Surrogate-model predictions

[ML-r2SCAN+rVV10] α-Ta(100) with a tetragonal TiGa₃(001) overlayer: work of separation per unit area = 3.71 J m-2
[ML-r2SCAN+rVV10] tetragonal tellurium dioxide (100) with a rhombohedral NaInSe₂(101̄1) overlayer: work of separation per unit area = 0.63 J m-2
[ML-r2SCAN+rVV10] rhombohedral trinickel diselenide (112̄0) with a CsCl-type PrCd(100) overlayer: work of separation per unit area = 3.33 J m-2
[ML-r2SCAN+rVV10] rhombohedral KLaO₂(101̄4) with a monoclinic zirconium triselenide (001) overlayer: work of separation per unit area = 0.47 J m-2
[ML-r2SCAN+rVV10] CsCl-type SmRh(110) with a tetragonal chromium dioxide (101) overlayer: work of separation per unit area = 3.28 J m-2
[ML-r2SCAN+rVV10] monoclinic calcium orthovanadate (100) with a tetragonal hafnium dihydride (101) overlayer (remark: this method failed a lab check: work of separation): work of separation per unit area = 1.36 J m-2
[ML-r2SCAN+rVV10] I41/amd YSi2(001) on I4/mmm XeF2(101) (remark: this method failed a lab check: work of separation): work of separation per unit area = 2.79 J m-2
[ML-r2SCAN+rVV10] tetragonal magnesium silicon arsenide (100) with a trigonal MgBe₂N₂(0001) overlayer: work of separation per unit area = 1.03 J m-2
[ML-r2SCAN+rVV10] Pn-3m Cu2O(111) on Pnma GeSe(100): work of separation per unit area = 0.84 J m-2
[ML-r2SCAN+rVV10] tetragonal lanthanum oxyfluoride (100) with an orthorhombic calcium zirconate (100) overlayer: work of separation per unit area = 1.14 J m-2
[ML-r2SCAN+rVV10] C15 MgCu₂(110) with a hexagonal zinc(0001) overlayer: work of separation per unit area = 2.39 J m-2
[ML-r2SCAN+rVV10] hexagonal cadmium(101̄0) with a rhombohedral LaCuO₃(011̄2) overlayer: work of separation per unit area = 2.59 J m-2
[ML-r2SCAN+rVV10] hexagonal niobium diboride (101̄1) with a cubic LiZn(110) overlayer: work of separation per unit area = 2.36 J m-2
[ML-r2SCAN+rVV10] monoclinic Sr₂Ru₃O₁₀(101̄) with a hexagonal molybdenum mononitride (101̄0) overlayer: work of separation per unit area = 3.59 J m-2
[ML-r2SCAN+rVV10] body-centered tetragonal indium(001) with a monoclinic Nb₂Se₃(101̄) overlayer: work of separation per unit area = 0.61 J m-2
[ML-r2SCAN+rVV10] hexagonal Pt₂B(0001) with a cubic rhodium silicide (111) overlayer: work of separation per unit area = 3.44 J m-2
[ML-r2SCAN+rVV10] hexagonal tungsten disulfide (0001) with an AlB2-type ThNi₂(0001) overlayer (remark: this method failed a lab check: work of separation): work of separation per unit area = 1.41 J m-2
[ML-r2SCAN+rVV10] orthorhombic hafnium monosilicide (210) with a MAX-phase Ti₂AlN(0001) overlayer: work of separation per unit area = 3.9 J m-2
[ML-r2SCAN+rVV10] Pm-3m BaNbO3(100) on P6/mmm TaB2(10-12): work of separation per unit area = 2.76 J m-2
[ML-r2SCAN+rVV10] Fddd TiGe2(010) on I4/mcm Zr2Ni(110): work of separation per unit area = 3.87 J m-2
[ML-r2SCAN+rVV10] P63/mmc RhTe(10-10) on P4/mmm MnPd(101): work of separation per unit area = 2.07 J m-2
[ML-r2SCAN+rVV10] tetragonal Nb₃Si(110) with a hexagonal tungsten diboride (0001) overlayer: work of separation per unit area = 6.33 J m-2
[ML-r2SCAN+rVV10] Fm-3m Al(100) on R-3m NaInSe2(11-20) (remark: this method failed a lab check: work of separation): work of separation per unit area = 0.88 J m-2
[ML-r2SCAN+rVV10] tetragonal cobalt distannide (100) with a hexagonal titanium diboride (0001) overlayer: work of separation per unit area = 3.08 J m-2
[ML-r2SCAN+rVV10] hexagonal silver cobalt oxide (101̄0) with a cubic nickel monoaluminide (110) overlayer (remark: this method failed a lab check: work of separation): work of separation per unit area = 2.2 J m-2
[ML-r2SCAN+rVV10] CsCl-type YbIn(110) with a cubic ZrMo₂(110) overlayer: work of separation per unit area = 3.02 J m-2
[ML-r2SCAN+rVV10] tetragonal Cr₅B₃(101) with a hexagonal Ti₂AlC(0001) overlayer: work of separation per unit area = 5.23 J m-2
[ML-r2SCAN+rVV10] cubic cadmium telluride (110) with a L21 Co₂FeAl(110) overlayer (remark: this method failed a lab check: work of separation): work of separation per unit area = 1.34 J m-2
[ML-r2SCAN+rVV10] orthorhombic Pd₃S(111) with an orthorhombic yttrium monosilicide (010) overlayer: work of separation per unit area = 3.54 J m-2
[ML-r2SCAN+rVV10] hexagonal strontium(0001) with a CsCl-type NdZn(100) overlayer: work of separation per unit area = 1.46 J m-2
[ML-r2SCAN+rVV10] cubic iron(II,III) oxide (100) with a hexagonal ruthenium(101̄0) overlayer: work of separation per unit area = 3.55 J m-2
[ML-r2SCAN+rVV10] hexagonal SrIn₂P₂(101̄0) with a hexagonal Zr₅Al₃C(101̄1) overlayer (remark: this method failed a lab check: work of separation): work of separation per unit area = 1.58 J m-2